Surrogate-model predictions for known or invented materials (not calculations).

Crystal  Symmetry  Method  c-axis hole effective mass [m_0]
C12H4F6  C2/c  ML-r2SCAN+rVV10  3
trigonal Ag5ThCsSe5  P3  ML-r2SCAN+rVV10  1.9
orthorhombic HgSrBaSe3  Pnma  ML-r2SCAN+rVV10  1.5
orthorhombic HPOF2  Pbca  ML-r2SCAN+rVV10  8
BaAl6Ge2S8  Pbcm  ML-r²SCAN  1.0
tetragonal Sr4AsS2Cl  I4/mmm  ML-r2SCAN+rVV10  1.5
rhombohedral Ag9GaAsS3F9  R-3m  ML-r²SCAN  2.9
triclinic Ga3In3Te4  P-1  ML-r2SCAN+rVV10  0.4
C10H17  P-1  ML-r²SCAN  3
tetragonal Ag3KCl4  I-42m  ML-r2SCAN+rVV10  1.8
monoclinic AgSb2O8P  C2/c  ML-r²SCAN  10
orthorhombic MgCu2O2  Pnnm  ML-r²SCAN  2.9
trigonal Mg2GdKCs3H11  P-3m1  ML-r²SCAN  2.2
LaScFe4W2SeO18  P-1  ML-r2SCAN+U  12
C8H13NO5Ba  Cmc21  ML-r2SCAN+rVV10  6
monoclinic Tl2Ce3Ac3Li4S12  P2/m  ML-r2SCAN+rVV10  44
monoclinic TiTl3Na3Br8  C2  ML-r2SCAN+U+rVV10  6
NaScSeS  I212121  ML-r2SCAN+rVV10  2.4
CsTc(O2)2CBr  P212121  ML-r²SCAN  29
CsKS  Pnma  ML-r2SCAN+rVV10  4
Sr2Re6S11  R-3c  ML-r²SCAN  1.2
orthorhombic CsPd2O13I3  Ima2  ML-r²SCAN  9
tetragonal BaCs3Br5  I4/mcm  ML-r2SCAN+rVV10  4
trigonal MnMg2Br6  P-31m  ML-r2SCAN+U+rVV10  3